Surrogate-model predictions

Task: estimate the surrogate HSE06 result for Hf on the Ga site next to a Mn interstitial in wurtzite GaN (remark: shallow levels aren't counted).
Answer: transition level above valence band (+3/+2) 1.03 eV

Q: What does estimated HSE06 give for a single Cr interstitial directly beside O at an interstitial site in monoclinic HfO2 (remark: shallow levels aren't counted)?
A: The location of ε(+2/+1) above the valence band edge is 2.09 eV.

Task: estimate the ML-HSE06 result for the Cr interstitial next to substitutional Ag on the Si site in low quartz (SiO2) (remark: shallow levels aren't counted).
Answer: 0/-1 ionization level above the VBM 3.02 eV

Task: estimate the ML-HSE06 result for a complex of barium in place of one zirconium atom and tantalum on the zirconium site in monoclinic ZrO2 (space group P21/c) (remark: shallow levels aren't counted).
Answer: transition level above valence band (-1/-2) 4.94 eV